Estimated by a model fitted to DFT

surrogate r²SCAN+rVV10 run on Mg(10-11) grown on TiO2(100) [P42/mnm] (remark: this method failed a lab check: work of separation) finished: ideal work of separation = 1.4 J m-2
surrogate r²SCAN+rVV10 run on IrO2(100) grown on Sr(10-10) finished: ideal work of separation = 4.9 J m-2
surrogate r²SCAN+rVV10 run on Pm-3m YZn(110) on P4/mmm MnIr(110) finished: ideal work of separation = 3.6 J m-2
surrogate r²SCAN+rVV10 run on Pnma Ni2Si(101) on Fm-3m Ag(110) finished: ideal work of separation = 2.5 J m-2
surrogate r²SCAN+rVV10 run on LaRh2(111) grown on KPrTe2(0001) (remark: this method failed a lab check: work of separation) finished: ideal work of separation = 0.7 J m-2
surrogate r²SCAN+rVV10 run on Hf2S(10-12) grown on Ag2BaGeS4(001) (remark: this method failed a lab check: work of separation) finished: ideal work of separation = 2.7 J m-2
surrogate r²SCAN+rVV10 run on Ta2C(01-11) grown on ScAl3(111) finished: ideal work of separation = 3 J m-2
surrogate r²SCAN+rVV10 run on Fm-3m Pt(100) on P-3m1 Ti2O(10-10) finished: ideal work of separation = 6.5 J m-2